Machine-learning estimates, not calculations

crystal; symmetry; case; method; result
baddeleyite-type HfO2; -; extra N atom between lattice sites and Cd substituting for Hf side by side; ML-HSE06; binding energy (positive if they attract) (Fermi level at the conduction band's bottom) -0.95 eV
4H-SiC; P63mc; one B atom in place of a host Si atom with a single Sb atom replacing C as its nearest neighbour; ML-predicted HSE06; binding energy for E_F pinned at the valence band's top 2.38 eV